Wherever a method is named below, the value is a machine-learned estimate of what it would give, not a calculation or measurement. Some random noise has been added.

Result for C on a host lattice site at the interface of Si(111) with an overlayer of W (remark: an idealized interface), ML-r2SCAN level, interface segregation energy (lowest-energy interface site minus semiconductor bulk site): 0.41 eV.
The interfacial work of separation that ML-r²SCAN+rVV10 assigns to the W(110)/ScB<sub>2</sub>(10-11) (aluminium diboride structure) interface after the addition of 2.4e14 atoms/cm² of N (remark: this method has passed no lab check, and failed one on pairs that react) is about 3.9 J/m2.
The predicted trapping energy (energy released when the neutral cluster binds one more neutral interstitial) for a vacancy with four Ga on neighbouring lattice sites in diamond-cubic Ge (Fd-3m) after capturing an extra Cu atom between lattice sites, using ML-HSE06, is about 2.8 eV.
Modelling the W interstitial at the interface of Hf on Si(110) (remark: an idealized interface) with ML-r2SCAN, one finds that the segregation energy per dopant atom is -4.24 eV.
The value we adopt for the ML-HSE06 binding energy (positive if they attract) (between neutral defects) of a Sr-for-Al substitution adjacent to a Cl-for-O substitution in θ-Al$_2$O$_3$ (No. 12) is 5.4 eV.
ML-r2SCAN predicts the segregation energy per atom (most stable interface position minus a position inside the semiconductor) for substitutional In in the interfacial region of VSi<sub>2</sub> (CrSi2 type)/Ge(110) (remark: an idealized interface) to be -0.8 eV.
The entry for the vacancy-dopant cluster Sb3MgV in Ge (germanium) records the ML-HSE06 vacancy-dopant cluster binding energy (amount by which the neutral cluster lies below all its isolated neutral parts) as 6.0 eV.
The ML-HSE06 number for the E$_{b}$ (> 0 is attractive) for neutral defects of the O–O complex (O$_\text{C}$–O$_\text{i}$) in 4H-silicon carbide is 4.17 eV.
Entry for Sb at a site normally held by Si where a-Ta<sub>0.8</sub>B<sub>0.2</sub>O<sub>2.3</sub> meets Si<sub>3</sub>Ge(001) (remark: an idealized interface; a learned potential made the glass): ML-r2SCAN minimum segregation energy (interface minus semiconductor interior, at the most favourable site) = about -0.2 eV.
What does ML-r²SCAN+rVV10 give for the separation energy per unit area (after relaxation, impurity kept on the side that minimizes the energy) of a film of Al(001) on TaSi<sub>2</sub>(11-21) (C40 structure) with 0.73 ML of N at the interface (remark: this method has passed no lab check, and failed one on pairs that react)? 1.7 J/m2.
The entry for Pt(001) on In<sub>2</sub>O<sub>3</sub>(0001) (corundum structure) with F at an areal density of 5.7 nm^-2 between them (remark: this method failed a lab check: a work of adhesion's change between two substrates) records the ML-r²SCAN+rVV10 work of separation (relaxed separated slabs minus the joined interface, per unit area, with the impurity on its preferred side) as 1.1 J/m2.
